Estimates for ideal, clean interfaces

crystal; method; work per unit area to separate the interface into two free surfaces [J/m^2]
cubic InAs (110) grown on cubic ScNiSb (110); ML-estimated r2SCAN+rVV10; 1.97